Output of a DFT surrogate for materials that may not exist (not first-principles results):

compound	method	remark	estimated E_g (Tauc) [eV]
non-crystalline SiO2-B2O3-P2O5 (molar ratio 83:11.1:5.8)	ML-r2SCAN with HSE06's shift	a learned potential made the glass; this method failed a lab check	8.06
non-crystalline Al2O3-ZrO2 (molar ratio 88.7:11.3)	ML-r2SCAN with HSE06's shift	a learned potential made the glass; this method failed a lab check	5.71
non-crystalline Si0.62Al0.3Y0.08O1.27N0.36	ML-r2SCAN with HSE06's shift	a learned potential made the glass; this method failed a lab check	5.47
non-crystalline Ge0.47Mg0.4Hf0.13O1.42N0.12	ML-r2SCAN with HSE06's shift	a learned potential made the glass; this method failed a lab check	4.26
non-crystalline Ge52Si48	ML-r2SCAN with HSE06's shift	a learned potential made the glass; this method failed a lab check	0.94
amorphous Ta81Mo11La8 oxide	ML-r2SCAN with HSE06's shift	a learned potential made the glass; this method failed a lab check	4.34
amorphous Ge4Se66Te30	ML-r2SCAN with HSE06's shift	a learned potential made the glass; this method failed a lab check	0.93
non-crystalline Mg62Te28S10	ML-r2SCAN with HSE06's shift	a learned potential made the glass; this method failed a lab check	2.29
non-crystalline Si30Te70	ML-r2SCAN with HSE06's shift	a learned potential made the glass; this method failed a lab check	1.14
non-crystalline SnO2-B2O3 (molar ratio 78:22)	ML-r2SCAN with HSE06's shift	a learned potential made the glass; this method failed a lab check	2.94
non-crystalline Te46Sb26Ge21Ga7	ML-r2SCAN with HSE06's shift	a learned potential made the glass; this method failed a lab check	0.48
non-crystalline Ge37As30Se26Si7	ML-r2SCAN with HSE06's shift	a learned potential made the glass; this method failed a lab check	0.69
amorphous Zr66Ti24Ta10 oxide	ML-r2SCAN with HSE06's shift	a learned potential made the glass; this method failed a lab check	4.40
non-crystalline Si0.55Ca0.23Y0.22O1.42N0.16	ML-r2SCAN with HSE06's shift	a learned potential made the glass; this method failed a lab check	5.58
non-crystalline ZnO-SnO2-WO3 (molar ratio 54:36:10)	ML-r2SCAN with HSE06's shift	a learned potential made the glass; this method failed a lab check	2.93
non-crystalline Zr0.81Y0.19O1.58N0.22	ML-r2SCAN with HSE06's shift	a learned potential made the glass; this method failed a lab check	3.91